- TiN(001) on a ZrSiO$_{4}$(101) substrate: ML-r2SCAN+rVV10 with HSE06 band edges electron barrier 2.1 eV
- Ga(010) on a β-silicon nitride-type Si$_{3}$N$_{4}$(0001) substrate: ML-r2SCAN+rVV10 with HSE06 band edges electron barrier 3.7 eV